Q: What does ML-r²SCAN give for Ta5Rh2Ge (space group No. 140)?
A: The quasi-static Q_LSPR (−ε1/ε2) at 633 nm is 0.04.

Q: What does ML-r²SCAN give for Yb2LuGe6Pb3 (space group P2/m)?
A: The quasi-static Q_LSPR (−ε1/ε2) at 633 nm is 0.14.

Q: What does ML-r²SCAN give for Y2MnRuDy2 (space group No. 115)?
A: The quasi-static Q_LSPR (−ε1/ε2) at 633 nm is 0.08.

Q: What does ML-r²SCAN give for Ba3Al7Si4 (space group Imm2)?
A: The quasi-static Q_LSPR (−ε1/ε2) at 633 nm is 0.03.

Task: estimate the ML-r²SCAN result for Rh3Si2Ge2 (space group No. 166).
Answer: quasi-static Q_LSPR (−ε1/ε2) at 633 nm 0.04

Task: estimate the ML-r²SCAN result for Ta14ZrIr (space group No. 65).
Answer: quasi-static Q_LSPR (−ε1/ε2) at 633 nm 0.27

Task: estimate the ML-r²SCAN result for Al2ZnRh4Sn3 (space group No. 115).
Answer: quasi-static Q_LSPR (−ε1/ε2) at 633 nm 0.16

Task: estimate the ML-r²SCAN result for Y12Rh6As (space group No. 204).
Answer: quasi-static Q_LSPR (−ε1/ε2) at 633 nm 0.00

Q: What does ML-r2SCAN+rVV10 give for CuBi5 (space group No. 65)?
A: The quasi-static Q_LSPR (−ε1/ε2) at 633 nm is 0.76.

Task: estimate the ML-r²SCAN result for Ga3Pt2Zn3 (space group No. 71).
Answer: quasi-static Q_LSPR (−ε1/ε2) at 633 nm 0.43

Task: estimate the ML-r²SCAN result for W3ReSi8 (space group No. 65).
Answer: quasi-static Q_LSPR (−ε1/ε2) at 633 nm 0.03

Q: What does ML-r²SCAN give for HfPd5In2 (space group I4/mmm)?
A: The quasi-static Q_LSPR (−ε1/ε2) at 633 nm is 0.00.

Q: What does ML-r2SCAN+rVV10 give for Ba4MgHf (space group No. 123)?
A: The quasi-static Q_LSPR (−ε1/ε2) at 633 nm is 0.36.

Task: estimate the ML-r²SCAN result for CaYSn (space group No. 119).
Answer: quasi-static Q_LSPR (−ε1/ε2) at 633 nm 0.01

Q: What does ML-r²SCAN give for Ti2Ru9Ag (space group No. 123)?
A: The quasi-static Q_LSPR (−ε1/ε2) at 633 nm is 0.34.

Task: estimate the ML-r²SCAN result for Sr2ScAl (space group No. 11).
Answer: quasi-static Q_LSPR (−ε1/ε2) at 633 nm 0.32